Ba24CoMo7O48 [#2], interstitial scandium
functional: an ML model of the study of a defect (r2SCAN, against HSE06's band edges, with one trapped carrier's self-interaction removed)
remark: further charges may be stable
defect's formation energy in mid-gap, under the growth that favours it: 0.28 eV

luzonite-type In0.25Ga0.75As, platinum atom occupying an indium lattice site, at the allowed chemical potentials that minimize its formation energy
functional: ML-r2SCAN with HSE06 band edges
remark: further charges may be stable
formation energy with Fermi level in mid gap: 2.40 eV

AgZn2InS4 [#31], indium vacancy defect, at the allowed chemical potentials that minimize its formation energy
functional: ML-r2SCAN with HSE06 band edges
remark: further charges may be stable
formation energy with Fermi level in mid gap: 2.50 eV

GeSe2 [#122], interstitial hydrogen
functional: an ML model of the study of a defect (r2SCAN+rVV10, against HSE06's band edges)
remark: further charges may be stable
defect's formation energy in mid-gap, under the growth that favours it: 1.48 eV

NaTlHfCl6 [#163], interstitial hydrogen
functional: an ML model of the study of a defect (r2SCAN+rVV10, against HSE06's band edges)
remark: further charges may be stable
defect's formation energy in mid-gap, under the growth that favours it: 1.83 eV

ZnO [Fm-3m], Co on Zn's site, in the growth that favours it most
functional: ML-r2SCAN with HSE06 band edges
remark: further charges may be stable
formation energy with Fermi level in mid gap: -0.33 eV

ScOF [#166], oxygen-on-fluorine antisite, at the allowed chemical potentials that minimize its formation energy
functional: ML-r2SCAN with HSE06 band edges
remark: further charges may be stable
formation energy with Fermi level in mid gap: -0.24 eV

BaBe2Ge2O7 [#31], lithium atom occupying a beryllium lattice site, at the allowed chemical potentials that minimize its formation energy
functional: ML-r2SCAN with HSE06 band edges
remark: further charges may be stable
formation energy with Fermi level in mid gap: 0.61 eV

ordered AgInTe0.5S1.5 [#5], sulfur vacancy defect, at the allowed chemical potentials that minimize its formation energy
functional: ML-r2SCAN+rVV10 with HSE06 band edges
remark: further charges may be stable
formation energy with Fermi level in mid gap: 1.24 eV

Fr2NaErCl6 [#225], sodium vacancy defect, at the allowed chemical potentials that minimize its formation energy
functional: ML-r2SCAN+rVV10 with HSE06 band edges
remark: further charges may be stable
formation energy with Fermi level in mid gap: -0.47 eV

Zn2SiS4 [I-42d], interstitial Zn, in the growth that favours it most
functional: ML-r2SCAN with HSE06 band edges
remark: further charges may be stable
formation energy with Fermi level in mid gap: 2.46 eV

C22H18N4O2S2 [#2], nickel atom occupying a nitrogen lattice site, at the allowed chemical potentials that minimize its formation energy
functional: ML-r2SCAN with HSE06 band edges
remark: further charges may be stable
formation energy with Fermi level in mid gap: 2.42 eV

BaRbGaF6 [#156], interstitial hydrogen, at the allowed chemical potentials that minimize its formation energy
functional: ML-r2SCAN with HSE06 band edges
remark: further charges may be stable
formation energy with Fermi level in mid gap: 0.89 eV

LiSi [#15], interstitial hydrogen, at the allowed chemical potentials that minimize its formation energy
functional: ML-r2SCAN with HSE06 band edges
remark: further charges may be stable
formation energy with Fermi level in mid gap: 1.34 eV

NaZnInS3 [#160], indium-on-sodium antisite, at the allowed chemical potentials that minimize its formation energy
functional: ML-r2SCAN+rVV10 with HSE06 band edges
remark: further charges may be stable
formation energy with Fermi level in mid gap: -0.03 eV

YTeP7S9 [#166], yttrium vacancy defect, at the allowed chemical potentials that minimize its formation energy
functional: ML-r2SCAN+rVV10 with HSE06 band edges
remark: further charges may be stable
formation energy with Fermi level in mid gap: 1.41 eV